AgCu2InSe4 (#121) / ML-r2SCAN+rVV10 (remark: without LO-TO splitting) / maximum zone-center phonon frequency (no LO-TO splitting) 228 cm⁻¹
Cu2HgSiS4 (Pmn21) / ML-r2SCANh (remark: without LO-TO splitting) / maximum zone-center phonon frequency (no LO-TO splitting) 525 cm⁻¹
ZnBeSe2 (#8) / ML-r2SCAN+rVV10 (remark: without LO-TO splitting) / maximum zone-center phonon frequency (no LO-TO splitting) 519 cm⁻¹
Ba3Al4O9 (#2) / ML-r2SCAN (remark: without LO-TO splitting) / maximum zone-center phonon frequency (no LO-TO splitting) 869 cm⁻¹
Ag3CrO3F3 (#146) / ML-r2SCAN (remark: without LO-TO splitting) / maximum zone-center phonon frequency (no LO-TO splitting) 856 cm⁻¹
SnSb2Te4 (#166) / ML-r2SCAN+rVV10 (remark: without LO-TO splitting) / maximum zone-center phonon frequency (no LO-TO splitting) 161 cm⁻¹
Ca5La2Er3Cu3Au2Se15 (#141) / ML-r2SCAN+rVV10 (remark: without LO-TO splitting) / maximum zone-center phonon frequency (no LO-TO splitting) 249 cm⁻¹
Mg3Sb2AsPdPt2O18 (Pmmn) / ML-r2SCAN (remark: without LO-TO splitting) / maximum zone-center phonon frequency (no LO-TO splitting) 777 cm⁻¹
Ti4Al6Co3Si4Ge (#123) / ML-r2SCAN (remark: without LO-TO splitting) / maximum zone-center phonon frequency (no LO-TO splitting) 453 cm⁻¹
AlB3N4 (P-43m) / ML-r2SCAN (remark: without LO-TO splitting) / maximum zone-center phonon frequency (no LO-TO splitting) 1037 cm⁻¹
Cu2Cr3GeS8 (R-3m) / ML-r2SCAN (remark: without LO-TO splitting) / maximum zone-center phonon frequency (no LO-TO splitting) 389 cm⁻¹
Sc4Al2GaPd4 (#40) / ML-r2SCAN (remark: without LO-TO splitting) / maximum zone-center phonon frequency (no LO-TO splitting) 310 cm⁻¹
Ba2Mg6CdBi6 (P21/c) / ML-r2SCAN+rVV10 (remark: without LO-TO splitting) / maximum zone-center phonon frequency (no LO-TO splitting) 262 cm⁻¹
RbK2AlP2 (#72) / ML-r2SCAN+rVV10 (remark: without LO-TO splitting) / maximum zone-center phonon frequency (no LO-TO splitting) 376 cm⁻¹
Zr12Cr3B3CN5 (#21) / ML-r2SCAN (remark: without LO-TO splitting) / maximum zone-center phonon frequency (no LO-TO splitting) 703 cm⁻¹
Pb2LiMnO4 (#36) / ML-r2SCAN+U (remark: without LO-TO splitting) / maximum zone-center phonon frequency (no LO-TO splitting) 650 cm⁻¹